Estimates, from a fitted model

For each compound: ML-estimated band gap [eV]; ML-estimated Debye temperature [K]; ML-estimated modulus of elasticity [GPa]
CsBa2Cl5 | 7.63 190 29.7
Na0.27K0.73Ag2PSe4 | 2.19 170 31.4
Sn0.2Ge0.8Se | 1.01 210 40.8
Mg0.5V0.5PbO3 | 2.78 280 81
Zn4.5Hg0.5S4Se | 2.61 290 80
CsNa2As | 0.70 170 21.5
KRhO2 | 1.85 440 162
Al0.2In0.8As | 0.84 260 76
In2.3Ga0.7C0.0003P3 | 1.64 330 94
H2SiCO3TeF3 | 3.58 220 19.9
In1.26Ga0.74HgSe4 | 1.66 180 46.6
In4Ag3S10 | 1.59 210 51
monoclinic CdInAgS3 (C2/c, No. 15) | 2.03 200 43.8
Mg0.96Fe0.04O | 5.01 910 289
K2TeF6 | 5.03 230 29.4
Be3Al2Ge0.08Si5.92O18 | 8.83 800 207
CsYO2 | 4.78 340 123
Ag0.12Na1.88Ta4O11 | 3.99 400 169
CsAuCl4 | 2.43 110 13.0
AgPSe3 | 1.89 150 24.2
Lu3GaS6 | 2.90 270 87
Ni0.1Mg0.9MoO4 | 3.81 420 96
CuGa0.77Cr0.23O2 | 2.68 450 155
Li2Zn3(SeO3)4 | 4.97 310 53
MnTeO2 | 2.23 280 78
LuGa3S5.88Se0.12 | 2.91 280 66
Cu(NCO)2 | 2.26 260 24.6
CaYSi4N7 | 4.83 750 278
Mg2FeMoO6 | 1.36 510 150
Ba3ZnO4 | 3.97 290 92
Cd2GeSe4 | 1.83 190 45.0
ErScO3 | 5.87 510 230